Surrogate-model predictions

Within ML-predicted r2SCAN+rVV10, the B-terminated NbB<sub>2</sub>(0001)–Cu(001) interface (remark: this method has passed no lab check, and failed one on pairs that react) is found to have an interfacial cleavage energy of 3.47 J/m2.
Within ML-predicted r2SCAN+rVV10, Ti<sub>6</sub>O(0001) on Pd<sub>5</sub>B<sub>2</sub>(201) is found to have a work of separation (WoS) of 4.71 J/m2.
Nb<sub>3</sub>Si(100) on FeSn(20-21) was studied in ML-predicted r2SCAN+rVV10, where its work of separation (WoS) equals 2.9 J/m2.
Within ML-predicted r2SCAN+rVV10, MoSi<sub>2</sub>(001) on Cu<sub>2</sub>ZnSiS<sub>4</sub>(110) (remark: this method failed a lab check: work of separation) is found to have a work of separation (WoS) of 1.09 J/m2.